Provenance: each value below was estimated by a machine-learned model emulating the named method, and none was calculated or measured. Some random noise has been added.

ML-DFT (r2SCAN) | substitutional Be in the interfacial region of amorphous SiO2/Ge(001) (remark: an idealized interface; a learned potential made the glass) | segregation energy | -2.8 eV
In ML-hybrid DFT (HSE06), the pair binding energy for neutral pair from neutral constituents (energy cost of separating the pair) associated with the Pt_Ge-Ti_Ge complex in diamond-cubic Ge is 1.0 eV.
Q: What is the ML-hybrid DFT (HSE06) pair binding energy (> 0 is attractive) for neutral defects for the B–Al complex (Bᵢ–Al(Si)) in diamond cubic silicon? A: about 2.06 eV.
The best-site segregation energy that ML-DFT (r2SCAN) assigns to an interface between Cd (hcp) and Ge(001) containing H at an interstitial site (remark: an idealized interface) is -0.8 eV.
The ML-hybrid DFT (HSE06) number for the binding energy (positive if they attract) (between neutral defects) of a F interstitial paired with an O interstitial in cubic C (#227) is about 3.60 eV.
Evaluating the binding energy of the complex (neutral defects, isolated defects minus complex) for H on As's site next to Pd on Ga's site in zinc-blende GaAs (F-43m) with ML-hybrid DFT (HSE06) gives 1.7 eV.
Within the ML-hybrid DFT (HSE06) approximation, the sequential binding energy (energy with which the preformed neutral cluster holds one further neutral interstitial) for Ag at an interstitial site added to a dopant-vacancy complex of composition Ge4V in diamond cubic Si (Fd-3m) takes the value about 3.6 eV.
With the ML-hybrid DFT (HSE06) functional, the trapping energy (energy released when the neutral cluster binds one more neutral interstitial) for the vacancy-dopant cluster Si2V in diamond-cubic germanium with a single Ta interstitial attached works out to 3.87 eV.
When a defect pair of the Mn interstitial and substitutional Ni on the Si site in zincblende GeSi (F-43m, ordered arrangement of the alloy atoms) is treated with ML-hybrid DFT (HSE06), the association energy (neutral pair from neutral constituents, > 0 is attractive) is 1.94 eV.
Checked the ML-DFT (r2SCAN) relaxed interfacial work of separation for an interface holding H impurities at 3.8e14 cm⁻² between Cu(111) and Sr-terminated SrMoO3(001) (cubic perovskite structure) (remark: not checked against measurements) and got 0.7 J/m².
If you need the segregation energy per atom (most stable interface position minus a position inside the semiconductor) for an interstitial Sc atom at the boundary between Si(001) and a film of Pt2Ge (remark: an idealized interface), ML-DFT (r2SCAN) gives -4.2 eV.
The segregation energy (negative when the best interface site is more stable than a site inside the semiconductor) for In occupying one Si site at an interface site in the Ni3Ge/Si(110) stack (remark: an idealized interface), according to ML-DFT (r2SCAN), is -1.12 eV.
For a system consisting of a vacancy of La next to Nb on Al's site in rhombohedral LaAlO3 (R-3c), the ML-hybrid DFT (HSE06) E_bind (energy cost of separating the pair) for neutral defects is 5.56 eV.
System: the W(110)/MgO(110) (rock salt structure) interface after the addition of C at a dose of 1.3e15 cm^-2 (remark: this method failed a lab check: a work of adhesion's change between two substrates); functional: ML-r2SCAN+rVV10; work of separation (relaxed, with the impurity staying on whichever surface gives the lower energy): about 0.9 J/m².
If ML-DFT (r2SCAN) is used for a single Ru interstitial at the buried interface of PdSi-covered SiGe(110) (remark: an idealized interface), the resulting dopant segregation energy (best interface site relative to the semiconductor interior, negative if the interface is preferred) is about -2.24 eV.
Within the ML-hybrid DFT (HSE06) approximation, the pair binding energy for neutral defects (positive means attraction) for a vacancy of Mo next to interstitial Cr in 2H-MoS2 (P63/mmc) takes the value 5.6 eV.
With the ML-DFT (r2SCAN) functional, the bulk-to-interface transfer energy (dopant energy at the best interface site minus that in the semiconductor) for Sc at an interstitial site where Mo (bcc) meets Ge(110) (remark: an idealized interface) works out to about -2.4 eV.
ML-DFT (r2SCAN) | the ScZn (relaxed from COD 1527719)/Si(001) interface with Ti at an interstitial site (remark: an idealized interface) | interfacial dopant segregation energy | -2.88 eV
